Estimates for ideal, clean interfaces

ML-estimated r2SCAN+rVV10 predicts that a cubic InAs(110)/trigonal BaMg$_{2}$Bi$_{2}$(0001) stack has an interface separation energy of 0.71 J/m^2. ML-estimated r2SCAN+rVV10 predicts that Fm-3m Pd(100) on Fm-3m RbH(110) (remark: this method failed a lab check: work of separation) has an interface separation energy of 1.65 J/m^2. ML-estimated r2SCAN+rVV10 gives a tetragonal TaMoN(001)/monoclinic ZnWO$_{4}$(111) stack (remark: this method failed a lab check: work of separation) an interface separation energy of 1.2 J/m^2. ML-estimated r2SCAN+rVV10 predicts that an orthorhombic YSi(001)/cubic TiN(100) stack has an interface separation energy of 1.22 J/m^2. ML-estimated r2SCAN+rVV10 predicts that RuAl(110) on a TiC(110) (rock salt structure) substrate (remark: this method has passed no lab check, and failed one on pairs that react) has a work of interfacial separation per unit area of 4.61 J/m^2. ML-estimated r2SCAN+rVV10 predicts that a hexagonal NbN(10$\bar{1}$2)/cubic ZnSe(110) stack (remark: this method failed a lab check: work of separation) has an interface separation energy of 2.31 J/m^2. ML-estimated r2SCAN+rVV10 predicts that an orthorhombic FeB(210)/cubic TiIr$_{3}$(100) stack has an interface separation energy of 4.54 J/m^2. ML-estimated r2SCAN+rVV10 predicts that P-3m1 PdTe2(0001) on R-3m TlErS2(0001) (remark: this method failed a lab check: work of separation) has an interface separation energy of 0.3 J/m^2.